Machine-learning estimates, not calculations

When Pm-3m ScAl3(100) on I-42d MgSiAs2(001) is calculated with estimated r²SCAN+rVV10 (remark: this method failed a lab check: work of separation), the work of separation is 1.81 J/m².
When P-3m1 Ni2In3(01-11)/Fm-3m strontium sulfide (100) is calculated with estimated r²SCAN+rVV10 (remark: this method failed a lab check: work of separation), the work of separation is 0.61 J/m².